NaLi3S2 [P2_1/m, no. 11] | ML-DFT-HSE06 | predicted band gap 4.53 eV
TaS2/1L-SnSe2 contact | ML-r2SCAN+rVV10 | unrelaxed work of separation 0.25 J/m²
Ba(110) on SnO2(110) (rutile structure) | ML-r2SCAN+rVV10 with HSE06 band edges | electron barrier -0.73 eV
CdThSi2N4 [Pc, no. 7] | ML-DFT-r2SCAN | formation energy -1.20 eV per atom
AgCdAlTe3 [C2221] | ML-DFT-HSE06 | formation energy -0.50 eV per atom
C7H8CuN4S2 [P-1] | ML-r2SCAN+rVV10 | hole mass 10.3 m_e
β-AlGaO3/β-Ga1.5In0.5O3 heterojunction (substrate: β-Al1.5In0.25Ga0.25O3(001)) | an ML model of a dielectric-dependent hybrid + spin-orbit coupling (remark: this method failed a lab check) | hole barrier from the first layer into the second -0.34 eV
glassy PbTeOx (Pb:Te = 52:48) | ML-DFT-r2SCAN (remark: a learned potential made the glass) | static dielectric constant 20.3
MgZrTe2Bi2 [I-42d] | ML-DFT-HSE06 | predicted band gap 0.07 eV
amorphous In67Ga24Zr9 oxide | ML-r2SCAN+rVV10 (remark: a learned potential made the glass) | Young's modulus 111 GPa
Hf6In9Cu5Se25 [P21] | ML-DFT-r2SCAN | static dielectric constant 19.9
Cu2ZnO3 [Cmc2_1, no. 36], point defect V_O | ML-DFT-HSE06 (remark: further charges may be stable) | transition level above valence band (+1/0) 0.99 eV